Surrogate-model predictions

* zircon-type ZrSiO4, diffusion of the S_O-Va_O complex, charge state 0: ML-r2SCAN meta-GGA migration barrier 3.97 eV
* 3C-carborundum, N hopping between interstitial positions, charge state +2: ML-HSE06 hybrid DFT migration barrier 2.51 eV